Estimates, from a fitted model

# ML-estimated heat conductivity [W m⁻¹ K⁻¹]; ML-estimated formation energy [eV atom⁻¹]; ML-estimated volume per atom [Å³]
Ni12Sb4S13 is 9.5 -0.46 16.36
RbCaF0.75Br2.25 is 0.95 -2.62 30.3
Cu0.9Ag0.1BiTeS is 0.60 -0.27 24.9
BiSbSe2O is 0.98 -0.65 23.2
monoclinic I2O7 (C2/c) is 5.6 -0.15 14.37
Lu2Tl2AgCl9 is 0.475 -1.85 28.3
ZrC0.9114Pd0.0186 is 30.8 -1.06 13.30
Sm2Sb4Co3O12 is 1.82 -1.99 14.64
TbGaO3 is 5.7 -3.12 11.34
Ca3.63Gd0.37Bi3 is 1.00 -0.98 31.9
HfMgS3 is 2.30 -1.76 20.4
Eu3Br6Cl2 is 1.04 -2.26 28.9
Ag0.1Sb1.9Te3 is 1.04 -0.12 31.9
VS3 is 3.78 -0.83 17.84
rhombohedral Al3GaS6 (R3m) is 1.91 -1.25 19.71
HfBr is 3.07 -1.18 24.4
BaCu0.3Ni0.7O2 is 1.87 -2.04 15.43
AgGaH2SbO4F3 is 1.36 -1.73 11.82
AgSbSeO is 0.64 -0.66 18.51
Fe(ReTe4)2 is 1.33 -0.09 26.9
K2NaSeBr7 is 0.473 -1.15 31.9
Ba3AlSb3 is 0.84 -1.05 38.1
CdSiSb2 is 4.68 -0.03 29.2
Sr0.96Sn0.04Se is 4.13 -2.25 30.3